Estimated by a model fitted to DFT

According to ML-r2SCAN+rVV10, YPt$_2$ (111)/Sr$_2$ZnN$_2$ (001) (remark: this method failed a lab check: work of separation) has a work of separation of 1.48 J/m².